A fitted model's guesses for possibly hypothetical materials

When TlCuMn5Te8 in P3m1 is calculated with ML-DFT-r2SCAN, the K0 is 35 GPa.